Estimates from a network trained on simulations:

[ML-r²SCAN] AsO2F (space group P212121): CBM effective mass = 0.50 mₑ
[ML-r2SCAN+rVV10, without spin-orbit coupling, over all directions] monoclinic vanadium(V) oxide (space group C2): CBM effective mass = 2.03 mₑ